# Values estimated by a neural network

ML-r2SCAN+rVV10 with HSE06 band edges run on TiPtGe(110)/bixbyite Ga₂O₃(100) junction finished: valence offset (film less substrate) = 3.49 eV
ML-DFT (r2SCAN) run on Na2BeSiO4 [P21/c] finished: bulk modulus = 94 GPa
ML-hybrid DFT (HSE06) run on Ge(SeO3)2 [P21/c], (010) surface, from the bulk band edges finished: ionization potential = 10.36 eV
ML-DFT (r2SCAN) run on ZnTeO2F2 [Cmcm], (100) surface finished: ionization potential = 7.69 eV
an ML model of a dielectric-dependent hybrid + spin-orbit coupling run on junction between β-Ga₂O₃ and β-Al₁.₂₅In₀.₅Ga₀.₂₅O₃, strained to β-Al₀.₅In₀.₂₅Ga₁.₂₅O₃ (010) (remark: this method failed a lab check) finished: hole barrier from the first layer into the second = 0.15 eV
ML-DFT (r2SCAN) run on InCrO3 [Pnma] finished: shear modulus = 98 GPa
ML-hybrid DFT (HSE06) run on cesium hexabromoselenate [P4/mnc, #128], (111)-oriented surface, from the bulk band edges finished: ionization potential = 6.68 eV
ML-r2SCAN+rVV10 run on Ru(0001) on Mo-ended Mo2B(001) (CuAl2 structure) (remark: this method failed a lab check) finished: work of separation = 5.77 J/m²
ML-DFT (r2SCAN) run on Rb3La2AuS4 [P21/m] finished: shear modulus = 15.7 GPa
ML-r2SCAN+rVV10 run on NdGa₂(101̄1)/rhombohedral Al₂O₃(0001) junction (remark: this method failed a lab check) finished: work of separation = 1.47 J/m²
ML-r2SCAN+rVV10 run on melt-quenched amorphous As₉Se₇₇Te₁₄ (remark: a learned potential made the glass) finished: formation energy = 0.08 eV/atom
ML-DFT (r2SCAN) run on potassium perchlorate [F4̄3m, #216] finished: static dielectric constant = 4.46
ML-DFT (r2SCAN) run on melt-quenched amorphous 73.4MgO-26.6Al₂O₃ (mol%) (remark: a learned potential made the glass) finished: formation energy = -2.93 eV/atom
ML-r2SCAN+rVV10 run on melt-quenched amorphous W₂₉Se₇₁ (remark: a learned potential made the glass) finished: Young's modulus = 34.9 GPa
ML-HSE06 + spin-orbit coupling run on junction between ZnₓCd₁₋ₓSe (x = 0.4375) and CdS₁₋ₓTeₓ (x = 0.0625), strained to Zn₀.₇₅Cd₀.₂₅Se (001) (remark: this method failed a lab check) finished: hole barrier from the first layer into the second = 0.29 eV
ML-r2SCAN with HSE06 band edges run on SnSiO₃ [R3̄, #148], interstitial tin (Snᵢ) (remark: further charges may be stable) finished: transition level above valence band (+1/0) = 1.72 eV